These calculated values have been blurred a little, so none is exact

Within approximate HSE06, the Y_{Hf}–Al_{Hf} pair in HfO2 (space group Pca21, no. 29) (remark: the host may rearrange around Al_Hf–Y_Hf(+2); the host may rearrange around Al_Hf(+1); the host may rearrange around Y_Hf(+1)) is found to have a complex binding energy (positive = bound) for (Al_{Hf}–Y_{Hf})•• from Al_{Hf}• + Y_{Hf}• of 1.75 eV. Within approximate HSE06, the Mg_{Si}–B_{Si} pair in 4H-SiC (remark: B_Si–Mg_Si can rearrange into a lower defect) is found to have a complex binding energy (positive = bound) for (B_{Si}–Mg_{Si})• from B_{Si}× + Mg_{Si}• of 0.48 eV. The Li_{Ga}–In_{Ga} pair in monoclinic Ga2O3 was studied in approximate HSE06, where its (0/-) level relative to the valence band maximum equals 1.22 eV. Within approximate HSE06, Hf on Si's site next to Mg on Si's site in α-quartz SiO2 (space group P3221) is found to have a (-/2-) level relative to the valence band maximum of 4.13 eV.